1. SrHf<sub>3</sub>Ti<sub>3</sub>CO<sub>15</sub> (P2): ML-DFT-r2SCAN effective mass of electrons 7.7 mₑ
2. Zr2Pb3Se10S (P4/mnc): ML-r2SCAN+rVV10 effective mass of electrons 0.36 mₑ
3. Rb<sub>3</sub>IF<sub>2</sub> (P2<sub>1</sub>/m): ML-r2SCAN+rVV10 effective mass of electrons 0.43 mₑ
4. Sr2GaGeP (P21/m): ML-r2SCAN+rVV10 effective mass of electrons 0.45 mₑ